Machine-learning estimates, not calculations

Compound, Method, Ideal work of separation [J m⁻²]
HfSiS(001)/Cu₆Sn₅(001) junction, estimated r2SCAN+rVV10, 0.81
F-43m HfPdSn(110) on P21/m ZrS3(001), estimated r2SCAN+rVV10, 1.36
HfGe₂(010)/Ho(0001) junction, estimated r2SCAN+rVV10, 3.21
Co₂Al₉(001)/hexagonal NbN(101̄0) junction, estimated r2SCAN+rVV10, 2.56